# Surrogate-model predictions for materials that may not exist (not simulated directly)

Formula & Symmetry & Case & Functional & Remark & Result \\
\hline
Mn2B2S5 & P-1 & - & ML-HSE06 hybrid DFT & - & high-frequency dielectric constant ε∞ 5.47 \\
TiN(110)/1L-WSSe (S side down) contact & - & - & ML-r²SCAN+rVV10 with HSE06 band edges & this method failed a lab check & Ec − EF at the interface 0.30 eV \\
LiB2Sn4O16 & P-1 & - & ML-r²SCAN and HSE06 & - & static εr 8.1 \\
amorphous Si0.57Sr0.43O0.79N0.52 & - & - & an ML model of a learned potential & - & mass density 3.61 g cm⁻³ \\
CaSb & I41/a & V(Ca)^{×} defect, Ca-rich & ML-r2SCAN meta-GGA & - & defect formation enthalpy ΔHf 3.42 eV \\
BaSrYTaO6 & Pc & (010) surface & ML-r²SCAN+U & - & surface energy per unit area 1.27 J/m^2 \\
Rb3Mg4CdOF11 & Pm & - & ML-r2SCAN meta-GGA & - & high-frequency dielectric constant ε∞ (r2SCAN) 2.23 \\
ZrAu4 & Pnma & Au and Zr on each other's sites, charge: 0 & ML-r2SCAN meta-GGA & - & swap energy ΔE_swap for two nearby atoms 1.47 eV \\
FeTe & P42/mbc & V(Te) defect, in the growth that favours it most & ML-r²SCAN with HSE06 band edges & further charges may be stable & formation energy for EF in the middle of the band gap 2.62 eV \\
ZrMnSn & P-62m & Mn and Zr on each other's sites, charge: 0 & ML-r2SCAN meta-GGA & - & swap energy ΔE_swap for two nearby atoms 1.43 eV \\
CsCrAs2O7 & P3 & - & ML-r²SCAN+U and HSE06 & - & high-frequency dielectric constant ε∞ 2.97 \\
amorphous SnO2-La2O3-ZnO (molar ratio 79.8:12.4:7.9) & - & - & ML-r²SCAN+rVV10 & a learned potential made the glass & per-atom formation energy -2.16 eV/atom \\
SrGaF5 & I4/m & V(F) defect & ML-DD-RSH-CAM & further charges may be stable & (+/0) donor level above the valence band 8.97 eV \\
Gd6Sc2Al4S9O9 & P2 & - & ML-r2SCAN meta-GGA & - & average electron effective mass 5.4 m₀ \\
RbLi2Co3Ru3O12 & P-1 & oxygen vacancy diffusion, ion charge: -2, path: the easiest & ML-HSE06 on a learned potential's paths & - & E_mig 1.36 eV \\
Cr & Im-3m & dilute Al solute & ML-r2SCAN meta-GGA & - & E_sol relative to the pure solute element -0.40 eV \\